Estimated by a model fitted to DFT

Crystal	Symmetry	Case	Method	Result
wurtzite gallium(III) nitride	-	In_Ga–V_N center	surrogate HSE06 hybrid DFT	binding energy Eb for Fermi level at the valence band maximum (energy released on pairing) 0.08 eV
monoclinic hafnium dioxide	P21/c, no. 14	Cd_Hf–Zr_Hf center	estimated HSE06 hybrid DFT	binding energy Eb for Fermi level at the conduction band minimum (energy released on pairing) -0.04 eV
low quartz (silicon dioxide)	-	Ga_O–H_i center	estimated HSE06 hybrid DFT	binding energy Eb for neutral pair from neutral constituents (energy released on pairing) 4.53 eV
hafnium orthosilicate	I41/amd, no. 141	B_Si–Mo_Hf center	ML-estimated HSE06 hybrid DFT	binding energy Eb for Fermi level at the valence band maximum (energy released on pairing) -0.47 eV
cubic indium sesquioxide	-	C_In–Li_In center	ML-HSE06 hybrid DFT	binding energy Eb for (C_In-Li_In)^{2+} from C_In^{+} + Li_In^{+} (energy released on pairing) 1.3 eV
α-aluminium oxide	-	Te_O–W_Al center	ML-predicted HSE06 hybrid DFT	binding energy Eb for (Te_O-W_Al)^{3+} from Te_O^{0} + W_Al^{3+} (energy released on pairing) 1.02 eV
HfZrO4	Pc	F on O's site next to interstitial Be, an ordered alloy	surrogate HSE06 hybrid DFT	binding energy Eb for Fermi level at the host's own trapped hole's level (energy released on pairing) -0.31 eV
diamond cubic elemental silicon	Fd-3m, no. 227	Se_Si–Li_i center	ML-HSE06 hybrid DFT	binding energy Eb for neutral pair from neutral constituents (energy released on pairing) 0.54 eV
wurtzite aluminium nitride	P63mc, no. 186	Ti_Al–Fe_i center	ML-estimated HSE06 hybrid DFT	binding energy Eb for Fermi level at the valence band maximum (energy released on pairing) -1.43 eV
monoclinic zirconium oxide	-	Si_O–Y_Zr center	surrogate HSE06 hybrid DFT	binding energy Eb for Fermi level in the middle of the gap (energy released on pairing) 1.19 eV
β-gallia	-	Sc_Ga–Be_i center	ML-HSE06 hybrid DFT	binding energy Eb for neutral pair from neutral constituents (energy released on pairing) 0.22 eV
3C-SiC	F-43m	Au on Si's site next to Mg on Si's site	ML-HSE06 hybrid DFT	binding energy Eb for (Au_Si-Mg_Si)^{0} from Au_Si^{0} + Mg_Si^{0} (energy released on pairing) 0.5 eV
C-type scandium(III) oxide	-	Mo_Sc–Si_Sc center	ML-HSE06 hybrid DFT	binding energy Eb for neutral pair from neutral constituents (energy released on pairing) 0.72 eV
indium gallium zinc oxide	P2/m, no. 10	F_O–Si_Zn center, long-range-ordered alloy	estimated HSE06 hybrid DFT	binding energy Eb for Fermi level at the conduction band minimum (energy released on pairing) -0.77 eV
zinc-blende SiGe	-	Sb_Si–F_i center, long-range-ordered alloy	estimated HSE06 hybrid DFT	binding energy Eb for neutral pair from neutral constituents (energy released on pairing) 1.5 eV
sinoite (disilicon dinitride oxide)	-	Be_i–H_i center	ML-estimated HSE06 hybrid DFT	binding energy Eb for Fermi level in the middle of the gap (energy released on pairing) 2.51 eV
wurtzite ZnO	P63mc	vacancy of Zn next to interstitial Cr	ML-HSE06 hybrid DFT	binding energy Eb for (V_Zn-Cr_i)^{0} from V_Zn^{2-} + Cr_i^{2+} (energy released on pairing) 4.34 eV
calcium difluoride	Fm-3m, no. 225	Ge_Ca–Be_i center	ML-estimated HSE06 hybrid DFT	binding energy Eb for (Ge_Ca-Be_i)^{2-} from Ge_Ca^{2-} + Be_i^{0} (energy released on pairing) 1.9 eV
zinc-blende GaSb	F-43m	F on Sb's site next to interstitial Ga	ML-predicted HSE06 hybrid DFT	binding energy Eb for neutral pair from neutral constituents (energy released on pairing) 2.15 eV
β-trisilicon tetranitride	-	P_Si–S_N center	ML-predicted HSE06 hybrid DFT	binding energy Eb for Fermi level at the valence band maximum (energy released on pairing) -0.58 eV
α-quartz germanium oxide	P3121, no. 152	Al_Ge–Cr_i center	surrogate HSE06 hybrid DFT	binding energy Eb for neutral pair from neutral constituents (energy released on pairing) 3.98 eV
2H-molybdenum(IV) sulfide	P63/mmc, no. 194	P_Mo–K_i center	surrogate HSE06 hybrid DFT	binding energy Eb for (P_Mo-K_i)^{0} from P_Mo^{-} + K_i^{+} (energy released on pairing) 0.71 eV
MgO	Fm-3m	Li on Mg's site next to interstitial F	estimated HSE06 hybrid DFT	binding energy Eb for (Li_Mg-F_i)^{0} from Li_Mg^{-} + F_i^{+} (energy released on pairing) 1.29 eV
cubic gallium(III) arsenide	-	As_Ga–Li_Ga center	ML-estimated HSE06 hybrid DFT	binding energy Eb for (As_Ga-Li_Ga)^{0} from As_Ga^{2+} + Li_Ga^{2-} (energy released on pairing) 1.25 eV